Wherever a method is named below, the value is a machine-learned estimate of what it would give, not a calculation or measurement. Some random noise has been added.

If you need the work of separation (relaxed, with the impurity staying on whichever surface gives the lower energy) for Hf(0001) on Pd2Si(11-21) with fluorine impurities at 1.1e15 cm⁻² where the two meet (remark: this method has passed no lab check, and failed one on pairs that react), ML-r2SCAN+rVV10 gives 0.5 J/m^2.
The ML-r2SCAN data give the segregation energy (final minus initial energy as the dopant leaves the semiconductor interior for the best interface site) for substitutional tellurium on the Si site at the boundary between Si(111) and a film of Ga (remark: an idealized interface) as -2.5 eV.
Next is Sb replacing W neighboring Mn replacing W in 2H-WSe<sub>2</sub>, where ML-HSE06 puts the pairing energy for neutral pair from neutral constituents (> 0 is attractive) at 0.3 eV.
According to ML-r2SCAN+rVV10, the interfacial work of separation for Ba(110) on B-ended VB2(0001) with 9.0 boron atoms per square nanometre between them (remark: this method has passed no lab check, and failed one on pairs that react) equals about 2.8 J/m^2.
The table lists the ML-r2SCAN+rVV10 work of separation (relaxed separated slabs minus the joined interface, per unit area, with the impurity on its preferred side) for a layer of Rh(111) on a substrate of Sr2TiO4(001) with 13.3 atoms of chlorine per square nanometre sandwiched between them (remark: this method failed a lab check: a work of adhesion's change between two substrates) as about 1.13 J/m^2.
For reference, the ML-HSE06 binding energy (positive if they attract) (between neutral defects) for Sn on Ge's site next to interstitial vanadium in zinc-blende SiGe (F-43m, an ordered alloy) is 0.7 eV.
ML-r2SCAN puts the interfacial work of separation for the Al3Sc(111)/HfSi(210) junction incorporating a sheet density of 5.7e14 silicon atoms per cm² (remark: not checked against measurements) at 1.77 J/m^2.
ML-r2SCAN | nickel at an interstitial site located at the Si(100)/NiSb (NiAs type) boundary (remark: an idealized interface) | interfacial segregation energy (energy at the preferred interface site, taking the semiconductor interior as zero) | -2.0 eV
Going by ML-r2SCAN, the interfacial segregation energy (energy at the preferred interface site, taking the semiconductor interior as zero) for tungsten at an interstitial site at the plane of contact between Ti2In5 and SiGe(100) (remark: an idealized interface) should be -1.8 eV.
The neutral-interstitial binding energy obtained with ML-HSE06 for a vacancy whose nearest neighbours include two Sn in diamond cubic Si (Fd-3m) after capturing a single hydrogen interstitial is about 2.3 eV.
Method: ML-r2SCAN+rVV10; property: work of separation after relaxation; structure: N-ended tungsten carbide-structured TaN(10-12) coated with Cu(111), with hydrogen impurities at 5.8e14 cm⁻² at the boundary (remark: this method has passed no lab check, and failed one on pairs that react); value: about 1.7 J/m^2.
Going by ML-r2SCAN+rVV10, the relaxed work of separation (impurity left on the energetically preferred surface) for the NiAl(110)/LaScO3(100) interface with 5.5e14 atoms/cm² of nitrogen (remark: this method failed a lab check: a work of adhesion's change between two substrates) should be 2.3 J/m^2.
The ML-r2SCAN interfacial work of separation (both surfaces relaxed, impurity retained by the one that binds it more strongly) for an overlayer of Pd(001) on polar orthorhombic hafnia-structured ZrO2(110) with an amount of fluorine equivalent to 3/4 ML at the buried interface (remark: not checked against measurements) is about 1.5 J/m^2.
